Machine-learning estimates, not calculations

With ML-estimated r2SCAN+rVV10, we obtain for tetragonal Hf5Te4 (110) on a tetragonal CsAgO (110) substrate (remark: this method failed a lab check: work of separation) a work of separation per unit area of 0.4 J/m2.

Calculations on α-Th (111) on a zircon-type CaCrO4 (110) substrate with ML-estimated r2SCAN+rVV10 (remark: this method failed a lab check: work of separation) yield a work of separation per unit area of 3.04 J/m2.

Calculations on I4/mmm NbGa3(101) on Fm-3m Ar(111) with ML-estimated r2SCAN+rVV10 (remark: this method failed a lab check: work of separation) yield a work of separation per unit area of 0.17 J/m2.

With ML-estimated r2SCAN+rVV10, we obtain for CuPd(110) on CaO(110) (rock salt structure) (remark: this method failed a lab check: a work of adhesion's change between two substrates) an interface separation energy of 1.67 J/m2.

Calculations on cubic Nb3Pt (111) on an orthorhombic ThS2 (001) substrate with ML-estimated r2SCAN+rVV10 (remark: this method failed a lab check: work of separation) yield a work of separation per unit area of 2.34 J/m2.

Calculations on orthorhombic NiSi (001) on a cementite-type Cr3C (010) substrate with ML-estimated r2SCAN+rVV10 yield a work of separation per unit area of 4.74 J/m2.

Calculations on bcc Cr (110) on a trigonal Ni2In3 (10-10) substrate with ML-estimated r2SCAN+rVV10 yield a work of separation per unit area of 3.18 J/m2.

With ML-estimated r2SCAN+rVV10, we obtain for body-centered cubic V (110) on a hexagonal CdSe (0001)A substrate (remark: this method failed a lab check: work of separation) a work of separation per unit area of 2.48 J/m2.